Approximate values: calculated results with some random noise added.

Approximate r²SCAN+rVV10 with HSE06 band edges valence band offset (film relative to the substrate) for Fm-3m CaF2(110) on P4/nmm SnO(001): about -4.6 eV.
Approximate r²SCAN+rVV10 with HSE06 band edges valence band offset (film relative to the substrate) for a hexagonal boron nitride (0001)/high-temperature barium germanate (001) stack: -0.74 eV.
The value we adopt for the approximate r²SCAN+rVV10 with HSE06 band edges valence band offset (film relative to the substrate) of a cubic indium phosphide (111)B/hexagonal manganese telluride (0001) stack is -0.64 eV.
The approximate r²SCAN+rVV10 with HSE06 band edges data give the valence band offset (film relative to the substrate) for an indium monoselenide (0001) [P63/mmc]/zircon-type tantalum borate (110) stack as about 3.3 eV.
For reference, the approximate r²SCAN+rVV10 with HSE06 band edges valence band offset (film relative to the substrate) for a cubic strontium titanate (110)/rhombohedral calcium hexafluoroplatinate (01-12) stack is about 1.5 eV.
For a cubic strontium titanate (110)/cubic magnesium germanide (111) stack, the approximate r²SCAN+rVV10 with HSE06 band edges valence band offset (film relative to the substrate) is about -3.47 eV.
Checked the approximate r²SCAN+rVV10 with HSE06 band edges valence band offset (film relative to the substrate) for P42/mnm MnO2(100) on I41/amd NbBO4(110) and got 0.60 eV.
The approximate r²SCAN+rVV10 with HSE06 band edges functional places the valence band offset (film relative to the substrate) for a cubic lead sulfide (100)/sulvanite-type copper tantalum telluride (100) stack at about -0.10 eV.
